Estimates from a network trained on simulations (not first-principles results).

[ML-r2SCAN+rVV10] CsRbTe (P4/nmm, no. 129): mean κ_lat at 300 K with no phonon–isotope scattering (r2SCAN phonon BTE) = 0.7 W m-1 K-1
[ML-DFT-HSE06] C19H38O7 (P1): estimated band-gap energy = 6.7 eV
[ML-DFT-r2SCAN] crystalline Pd3Zr on amorphous Al2O3 with 7 O/nm² between them (remark: a learned potential made the glass): unrelaxed Wad = 3.5 J/m2
[ML-DFT-r2SCAN] MgCdZnO3 (Cm): estimated band-gap energy = 1.3 eV
[ML-DFT-r2SCAN] amorphous Ta42Hf32Si26 oxide (remark: a learned potential made the glass): static dielectric constant ε0 = 12
[ML-DFT-r2SCAN] Si2TcW7 (100) (Pmma, no. 51): WF = 4.8 eV
[ML-DFT-HSE06] Ba3GeMgSi (P2_1/m, no. 11): enthalpy of formation = -0.4 eV/atom
[ML-r2SCAN+rVV10 with HSE06 band edges] F-43m GaAs(111)A/Cmc2_1 Ca3Ti2O7(100) stack: barrier height for holes going from GaAs to Ca3Ti2O7 = 3.5 eV